Predictions of a model fitted to DFT for materials that may not exist.

Calculations on a GaAs0.75Sb0.25/In0.25Al0.6875Ga0.0625As0.875P0.125 heterostructure, strained to InP (001) with ML-HSE06 + spin-orbit coupling yield an estimated energy gap of GaAs0.75Sb0.25 of 0.60 eV.
Calculations on tetragonal ZrInAl2 (space group I-4m2) with ML-r2SCAN meta-GGA yield an isochoric specific heat capacity (298 K) of 0.357 J g⁻¹ K⁻¹.